Estimates, from a fitted model

For each compound: ML-estimated static dielectric constant; ML-estimated mean atomic volume [Å³]
Sr₃Nb₂FeO₉ (P3̄m1) = 36, 12.83
K4NbRe3MoO18 = 10, 15.95
Pr2Mg0.2Cu0.8O4 = 21, 13.57
Sr₃Ta₂CoO₉ = 26, 12.78
K₂RbI₃ = 5.0, 46.0
Li₅.₈₆PS₄.₂O₁.₀₅Cl₁.₁₄ = 7.3, 17.19
Y₂SO₆ (P2₁2₁2₁) = 11, 12.06
PbSn₀.₆Ti₀.₄O₃ = 690, 13.27